ML-r2SCAN+rVV10 predicts that the (130) surface of Y6VS4 (Cmcm) has a work function Φ of 2.96 eV.

ML-DFT (r2SCAN) predicts that the (11-20) facet of rhombohedral H2O3Si2 (R-3m, #166) has a γ_surf of 0.36 J/m².

ML-DFT (r2SCAN) gives LiO2 (Pa-3) an isotropic average of the lattice thermal conductivity tensor at 300 K without isotopic disorder (phonon Boltzmann equation, r2SCAN meta-GGA) of 5.0 W/m-K.

ML-r2SCAN+D3 gives amorphous As24Se54S22 (remark: a learned potential made the glass) a ΔE_f of 0.02 eV/atom.

ML-DFT (r2SCAN) gives tetragonal Mg2MoRu (P4mm, #99) a ΔE_f of -0.01 eV/atom.

ML-r2SCAN+rVV10 gives glassy W0.23Si0.64O0.07H0.06 (mass density 2.369 g cm⁻³) (remark: a learned potential made the glass) an E-modulus of 143 GPa.

ML-r2SCAN with HSE06's shift gives glassy Si0.67Al0.26W0.07O1.94 (remark: a learned potential made the glass; this method failed a lab check) a predicted Tauc-plot optical bandgap of 5.14 eV.

ML-DFT (r2SCAN) gives Sc3Zn3Ga6CuIr2 (P-4m2) (remark: without LO-TO splitting) a highest phonon wavenumber at q = 0 (without LO–TO splitting) of 269 cm^-1.

an ML model of a dielectric-dependent hybrid with spin–orbit coupling gives PbTiO3/KTa0.5Nb0.5O3 on Ba0.5Pb0.5TiO3(001) (remark: this method failed a lab check) a valence band discontinuity ΔE_v (positive if higher in the first layer) of 1.11 eV.

ML-DFT (r2SCAN) gives the (110) surface of Sc2Ti4GeO13 (Cm) a γ_surf of 0.97 J/m².

ML-r2SCAN+rVV10 gives glassy Pb0.58Hf0.21Y0.21O1.315 (remark: a learned potential made the glass) an E-modulus of 52.0 GPa.

ML-DFT (r2SCAN) predicts that the (101) facet of monoclinic Al4NaO27Re4Te3 (P2_1, #4) has a work function Φ of 6.22 eV.